YZnAg (Cmcm), (130) surface by an ML model of the study of adsorption in HSE06 (starting from r2SCAN's structures) => adsorption energy of C by HSE06 2.42 eV
magnesium scandium titanium sulfide Mg2Sc3TiS8 (No. 166), (01-18) slab by ML-RPBE => adsorption energy of H by RPBE 0.31 eV
Ce-Mn-Sn compound CeMnSn (No. 62), (210) slab by ML-RPBE => adsorption energy of N by RPBE -1.19 eV
SnTi2 (Cmmm), (010) surface by ML-RPBE => adsorption energy of OH by RPBE -1.50 eV
hafnium indium nitride Hf3In2N2 (No. 12), (001) slab by an ML model of the study of adsorption in HSE06+D4 (starting from r2SCAN's structures) => adsorption energy of Cl by HSE06+D4 -1.05 eV
Sr-Zn-In-Ni compound Sr5Zn2In5Ni (No. 62), (100) slab by an ML model of the study of adsorption in HSE06+D4 (starting from r2SCAN's structures) => adsorption energy of CO by HSE06+D4 -1.44 eV
CoSe (cobalt(II) selenide) (No. 186), (21-30) slab by an ML model of the study of adsorption in HSE06+D4 (starting from r2SCAN's structures) => adsorption energy of H2O by HSE06+D4 -0.81 eV
Ta8Ge2C3 (No. 164), (01-17) slab by ML-RPBE => adsorption energy of N by RPBE -2.19 eV
KTi3W10S26 (Pm), (010) surface by an ML model of the study of adsorption in HSE06 (starting from r2SCAN+rVV10's structures) => adsorption energy of S by HSE06 1.04 eV
TiFe4Be8 (I4/mmm), (001) surface by an ML model of the study of adsorption in HSE06+D4 (starting from r2SCAN+rVV10's structures) => adsorption energy of C by HSE06+D4 1.11 eV
gadolinium cobalt scandium oxide Gd7CoSc8O16 (No. 166), (10-11) slab by ML-RPBE => adsorption energy of OH by RPBE -2.17 eV
Co-Ni-Ga compound CoNi4Ga5 (No. 123), (112) slab by ML-RPBE => adsorption energy of H by RPBE -0.25 eV